A (010) slab of IrSbSe (Pca2₁, No. 29) (from the bulk band edges) was studied in ML-r2SCAN, where its E_vac − E_CBM equals 4.5 eV.